Properties predicted by machine learning for known or invented materials

Crystal  Symmetry  Case  Method  Remark  Result
PtAl$_2$/c-BN(110) Schottky junction  -  -  ML-DFT-r2SCAN  -  interfacial energy 3.51 J m-2
Li(110) on LiYF4(101) (scheelite structure)  -  -  ML-r2SCAN+rVV10 with HSE06 band edges  -  Φ$_{Bn}$ 2.09 eV
Zr$_{0.71}$Y$_{0.21}$La$_{0.08}$O$_{1.855}$ glass  -  -  ML-r2SCAN+rVV10  a learned potential made the glass  tensile modulus 129 GPa
cubic Sc$_4$Ni$_7$Ge$_6$  Im-3m, #229  -  ML-DFT-r2SCAN  -  formation energy from the elements -0.69 eV/atom
F-43m ZnTe(100) on Pnma BiCuS2(001)  -  -  ML-r2SCAN+rVV10  this method failed a lab check  work of interfacial separation 0.46 J m-2
tetragonal Nb$_2$CRu  P4/mmm, #123  (001) slab  ML-BEEF-vdW, on RPBE's structures  -  ΔE$_{ads}$ of H* (DFT, BEEF-vdW) -0.28 eV
tetragonal Sr$_6$In$_5$CuAg$_9$Ge  P4/mmm, #123  -  ML-DFT-r2SCAN  -  formation energy from the elements -0.30 eV/atom
trigonal Ta$_6$CN  P-31c, #163  (10-10) slab  ML-DFT-PBEsol  -  surface energy γ 2.99 J m-2